formula	space group	system	functional	ionization potential (IP) [eV]
BaSrSnTe2Se2	C2/c	(31-1) surface, from the bulk band edges	ML-r²SCAN+rVV10	5.08